ML-r²SCAN+rVV10 predicts that amorphous Ga<sub>12</sub>Ge<sub>24</sub>Te<sub>37</sub>Se<sub>27</sub> (at.%) (remark: a learned potential made the glass) has an energy of formation of -0.17 eV per atom.
ML-r²SCAN+rVV10 predicts that amorphous Hf51Lu49 oxynitride with 29% N (remark: a learned potential made the glass) has an energy of formation of -3.13 eV per atom.
ML-r²SCAN+rVV10 gives amorphous Al<sub>16</sub>Te<sub>45</sub>Se<sub>39</sub> (at.%) (remark: a learned potential made the glass) an energy of formation of -0.21 eV per atom.
ML-r²SCAN+rVV10 predicts that amorphous Si82Lu18 oxide (remark: a learned potential made the glass) has an energy of formation of -3.08 eV per atom.
ML-r²SCAN+rVV10 predicts that amorphous Ge<sub>31</sub>Sb<sub>47</sub>Se<sub>22</sub> (at.%) (remark: a learned potential made the glass) has an energy of formation of 0.05 eV per atom.
ML-r²SCAN+rVV10 predicts that amorphous B<sub>70</sub>Si<sub>30</sub> (2.350 g/cc) (remark: a learned potential made the glass) has an energy of formation of 0.29 eV per atom.
ML-r2SCAN predicts that Co<sub>60</sub>Ni<sub>23</sub>Fe<sub>9</sub>B<sub>8</sub> glass (at.%) (remark: a learned potential made the glass) has an energy of formation of 0.08 eV per atom.
ML-r2SCAN gives W<sub>91</sub>Ge<sub>9</sub> glass (at.%) (remark: a learned potential made the glass) an energy of formation of 0.40 eV per atom.
ML-r²SCAN+rVV10 predicts that amorphous Hf43Ta29W15Zn13 oxide (remark: a learned potential made the glass) has an energy of formation of -3.05 eV per atom.
ML-r2SCAN predicts that amorphous Mo<sub>9</sub>B<sub>22</sub>N<sub>69</sub> (at.%) (remark: a learned potential made the glass) has an energy of formation of -0.58 eV per atom.
ML-r²SCAN+rVV10 predicts that amorphous Si57La32Ba11 oxynitride with 76% N (remark: a learned potential made the glass) has an energy of formation of -1.83 eV per atom.
ML-r²SCAN+rVV10 predicts that amorphous (HfO<sub>2</sub>)<sub>0.4</sub>(ZrO<sub>2</sub>)<sub>0.35</sub>(Sc<sub>2</sub>O<sub>3</sub>)<sub>0.144</sub>(Y<sub>2</sub>O<sub>3</sub>)<sub>0.106</sub> (remark: a learned potential made the glass) has an energy of formation of -3.77 eV per atom.